Predictions of a model fitted to DFT for real and hypothetical materials (not calculations)

When In2ZnO4 (Fd-3m) (at 300 K) is calculated with ML-r²SCAN, the isotopically pure lattice thermal conductivity is 18.6 W/(m K).